| Formula | Space group | Method | Remark | Highest optical phonon frequency at Γ [1/cm] |
|---|---|---|---|---|
| YP | P4/nnc | ML-HSE06+D3 | without LO-TO splitting | 277 |
| RbMgAlH6 | Imma | ML-r²SCAN | without LO-TO splitting | 1681 |
| Ca7Ge2NbN9 | P2_1/m | ML-r²SCAN | without LO-TO splitting | 807 |
| lanthanum tetraphosphate | C2/c | ML-r²SCANh | without LO-TO splitting | 1287 |
| MgZn3Ga | P2_1/m | ML-r²SCAN | without LO-TO splitting | 242 |
| KRbIn2Se4 | P-1 | ML-r²SCAN+rVV10 | without LO-TO splitting | 239 |
| Ti2Pd2ZnSb | I-42d | ML-r²SCAN | without LO-TO splitting | 245 |
| Na4WO5 | I4/m | ML-r²SCAN | without LO-TO splitting | 789 |
| LiSrN | Pnma | ML-r²SCAN | without LO-TO splitting | 572 |
| ZnBi2CuO6 | P1 | ML-r²SCAN+U | without LO-TO splitting | 580 |
| Ga6GeTe10 | C2 | ML-r²SCAN+rVV10 | without LO-TO splitting | 231 |
| MgScZrN3 | C2/m | ML-r²SCAN | without LO-TO splitting | 653 |
| UPtGe | P-62m | ML-r²SCAN | without LO-TO splitting | 197 |
| Mg7Ga3Sb3S7 | Pmm2 | ML-r²SCAN | without LO-TO splitting | 405 |
| SnYAgTe2Se | P1 | ML-r²SCAN+rVV10 | without LO-TO splitting | 179 |
| Gd3BiO7 | Cmcm | ML-r²SCAN | without LO-TO splitting | 691 |